# Approximate values from a learned model

[ML-r²SCAN+rVV10 with HSE06 band edges] SnO2 (100)/Ti (0001) interface: electron Schottky barrier = -0.3 eV
[ML-HSE06 + SOC] In0.8125Ga0.1875As0.625P0.375–In0.5625Al0.4375As0.4375Sb0.5625 heterointerface on a (001) InP substrate (remark: this method failed a lab check): E_v(In0.8125Ga0.1875As0.625P0.375) - E_v(In0.5625Al0.4375As0.4375Sb0.5625) = -0.6 eV
[ML-r²SCAN+rVV10] TlNaS [Pnma], neutral Na monovacancy (V_{Na}), Na-rich: E_f = 2.5 eV
[ML-r2SCAN] SrTa2Si4O14 [Cmm2]: electron band mass = 2.5 m_0
[ML-r²SCAN+rVV10 with HSE06 band edges] orthorhombic BaPbO3 (121)/cubic Cs2PtCl6 (111) stack: E_v(BaPbO3) - E_v(Cs2PtCl6) = 1.1 eV
[ML-r2SCAN] TiRe on amorphous SiO2 (remark: a learned potential made the glass; this method failed a lab check): EWF = 3.8 eV
[ML-r2SCAN] Cs4FeGa3Se8 [P2_1]: formation energy = -1.1 eV atom⁻¹
[ML-r2SCAN] a-Co43W51Ge6 (remark: a learned potential made the glass; the modulus is about 15% above a fully relaxed glass's): Young's modulus E = 193 GPa